| Formula | Symmetry | Case | Theory | Remark | Result |
|---|---|---|---|---|---|
| Li$_{2}$LaTcN$_{4}$(10$\bar{1}$0) | P$\bar{3}$1c | from the bulk band edges | ML-HSE06 | - | E$_{vac}$ − E$_{VBM}$ 4.50 eV |
| largely disordered PtSc/a-Al$_{2}$O$_{3}$, with 7 interfacial O atoms per nm² | - | - | ML-r2SCAN | a learned potential made the glass | rigid work of separation 3.30 J m⁻² |
| La2Te2S | R-3m | Gd on La's site, in the growth that favours it most | ML-r2SCAN+rVV10 with HSE06 band edges | further charges may be stable | defect formation energy at mid-gap -0.01 eV |
| Ba$_{2}$InGe | Amm2 | - | ML-r2SCAN | - | estimated energy gap 0.00 eV |
| amorphous Al52Ge43Mg5 oxide | - | - | ML-r2SCAN | a learned potential made the glass | E$_{form}$ -2.64 eV per atom |
| amorphous Hf$_{49}$B$_{32}$P$_{19}$ | - | - | ML-r2SCAN | a learned potential made the glass | material density 10.82 g/cm3 |
| Ga$_{4}$SiO$_{8}$ | C2/m | $\mathrm{F_{O}}$ defect | ML-r2SCAN with HSE06 band edges | further charges may be stable | (-/0) defect level above the top of the valence band 4.19 eV |
| LaY$_{4}$(130) | I4/m | - | ML-r2SCAN | - | surface energy 0.93 J m⁻² |